Estimates for ideal, clean interfaces

## tetragonal Rb2CaH4(001) on a cubic BP(110) substrate
ML-estimated r2SCAN+rVV10 results
work of separation per unit area: 0.39 J m-2

## CuAu-type NbIr(100) on a trigonal BaMg2Sb2(10-11) substrate
ML-estimated r2SCAN+rVV10 results
remark: this method failed a lab check: work of separation
work of separation per unit area: 2.25 J m-2

## antifluorite Rh2P(100) on a trigonal TiTe2(0001) substrate
ML-estimated r2SCAN+rVV10 results
work of separation per unit area: 1.99 J m-2

## Cmcm HfGe2(010) on Fd-3m ZnGa2O4(100)
ML-estimated r2SCAN+rVV10 results
remark: this method failed a lab check: work of separation
work of separation per unit area: 2.85 J m-2

## face-centered cubic Pt(110) on a hexagonal Nd2O3(01-11) substrate
ML-estimated r2SCAN+rVV10 results
remark: this method failed a lab check: work of separation
work of separation per unit area: 1.87 J m-2

## orthorhombic NiSi(011) on a tetragonal Ba2OTe(001) substrate
ML-estimated r2SCAN+rVV10 results
remark: this method failed a lab check: work of separation
work of separation per unit area: 0.92 J m-2

## hexagonal Ru(10-11) on a tetragonal AgTaF6(001) substrate
ML-estimated r2SCAN+rVV10 results
remark: this method failed a lab check: work of separation
work of separation per unit area: 1.13 J m-2

## P63/mmc Ru(0001) on F-43m GaAs(100)
ML-estimated r2SCAN+rVV10 results
remark: this method failed a lab check: work of separation
work of separation per unit area: 3.21 J m-2